Machine-learning estimates, not calculations

With ML-predicted HSE06, we obtain for Zr_Hf-Te_O in monoclinic HfO2 a binding energy (positive if they attract) (Te_O(0) + Zr_Hf(0) → Te_O–Zr_Hf(0)) of 0.16 eV. With ML-HSE06, we obtain for P on Si's site next to interstitial Fe in diamond cubic Si (Fd-3m) a binding energy (positive if they attract) (P_Si(+1) + Fe_i(0) → P_Si–Fe_i(+1)) of -0.01 eV. With ML-HSE06, we obtain for O_i-Sc_Si in 4H-SiC (P6_3mc, #186) a binding energy (positive if they attract) (Fermi level at the conduction band's bottom) of -0.15 eV. With ML-predicted HSE06, we obtain for Y_Ga-In_Ga in wurtzite GaN (P6_3mc, #186) a binding energy (positive if they attract) (Fermi level at the conduction band's bottom) of -0.05 eV.